Surrogate-model predictions

{"formula": "Cmcm YGe3(010) deposited on F-43m BeTe(100)", "xc": "ML-r2SCAN+rVV10", "remark": "this method failed a lab check: work of separation", "W_sep [J/m2]": 1.97}
{"formula": "Cmcm Ta3N5(110) deposited on Pnna SnWO4(010)", "xc": "ML-r2SCAN+rVV10", "W_sep [J/m2]": 0.5}
{"formula": "Cmc2_1 Ca3Ti2O7(110) deposited on Fd-3m CoAl2O4(111)", "xc": "ML-r2SCAN+rVV10", "W_sep [J/m2]": 1.87}
{"formula": "R-3m Ba2NF(01-12) deposited on I4/mmm Sr4As2O(001)", "xc": "ML-r2SCAN+rVV10", "W_sep [J/m2]": 0.68}
{"formula": "R-3m RbTmO2(0001) deposited on I4_1/amd TbPO4(100)", "xc": "ML-r2SCAN+rVV10", "W_sep [J/m2]": 0.47}
{"formula": "Pm-3m SmRh(110) deposited on Fd-3m YNi2(110)", "xc": "ML-r2SCAN+rVV10", "W_sep [J/m2]": 3.15}
{"formula": "Cmcm ScSi(010) deposited on Fm-3m Co2FeAl(110)", "xc": "ML-r2SCAN+rVV10", "W_sep [J/m2]": 2.75}
{"formula": "Fm-3m Th(110) on Pbcn Mo2C(010)", "xc": "ML-r2SCAN+rVV10", "W_sep [J/m2]": 3.88}